Pd2Si on AlSb(001) / ML-r²SCAN / interface energy: 0.5 J/m²
Nb$_2$Se$_3$ on InGaP$_2$(110) / ML-r²SCAN / interface energy: 0.8 J/m²
Cu$_2$As on AlGaN$_2$(0001) / ML-r²SCAN / interface energy: 1.2 J/m²
Zr5Ge3 on Ga2AsSb(001) / ML-r²SCAN / interface energy: 0.1 J/m²
V$_2$AlC on β-Ga$_2$O$_3$(001) / ML-r²SCAN / interface energy: -0.7 J/m²
Eu on N-terminated diamond(100) / ML-r²SCAN / interface energy: 1.0 J/m²
AuSn on O-terminated diamond(100) / ML-r²SCAN / interface energy: -1.4 J/m²
Hf3Rh5 on ZnO(000-1) / ML-r²SCAN / interface energy: -1.3 J/m²
MoAl5 on Ge(110) / ML-r²SCAN / interface energy: 1.1 J/m²
Sm on GaAs(100) / ML-r²SCAN / interface energy: -3.6 J/m²
VIr on ZnTe(110) / ML-r²SCAN / interface energy: 1.5 J/m²
TaN on GaSb(001) / ML-r²SCAN / interface energy: -0.3 J/m²
PtSn on ZnO(000$\bar{1}$) / ML-r²SCAN / interface energy: 1.3 J/m²
Ti$_5$Ge$_3$ on 4H-SiC(000$\bar{1}$) / ML-r²SCAN / interface energy: 2.0 J/m²
ScRu on ZnSe(001) / ML-r²SCAN / interface energy: -0.6 J/m²
Sc on AlGaAs$_2$(001) / ML-r²SCAN / interface energy: -2.5 J/m²
WGe$_2$ on AlN(0001) / ML-r²SCAN / interface energy: 2.4 J/m²
Ti$_2$Ga on diamond(111) / ML-r²SCAN / interface energy: 2.5 J/m²
ScNi$_2$Ga on Ge(111) / ML-r²SCAN / interface energy: -0.1 J/m²
YGe on AlGaN$_2$(000$\bar{1}$) / ML-r²SCAN / interface energy: 1.0 J/m²
Ta2AlC on AlAs(110) / ML-r²SCAN / interface energy: 1.1 J/m²
PdBi$_2$ on H-terminated diamond(111) / ML-r²SCAN / interface energy: -0.4 J/m²
ScGa$_2$ on β-Ga$_2$O$_3$(001) / ML-r²SCAN / interface energy: -0.6 J/m²
TiGa$_3$ on 6H-SiC(000$\bar{1}$) / ML-r²SCAN / interface energy: 1.5 J/m²
Gd$_3$Si$_5$ on 3C-SiC(100) / ML-r²SCAN / interface energy: 1.9 J/m²
Yb$_3$Ge$_5$ on GaN(000$\bar{1}$) / ML-r²SCAN / interface energy: 1.5 J/m²
Pd5In3 on AlGaSb2(001) / ML-r²SCAN / interface energy: 0.3 J/m²
ZrNi on Cd$_2$SeTe(001) / ML-r²SCAN / interface energy: -0.1 J/m²
VZn$_3$ on 3C-SiC(110) / ML-r²SCAN / interface energy: 2.3 J/m²
VPd2 on BP(110) / ML-r²SCAN / interface energy: 1.2 J/m²
LaRh3 on InP(001) / ML-r²SCAN / interface energy: -0.9 J/m²
HfSi$_2$ on α-Ga$_2$O$_3$(0001) / ML-r²SCAN / interface energy: -3.1 J/m²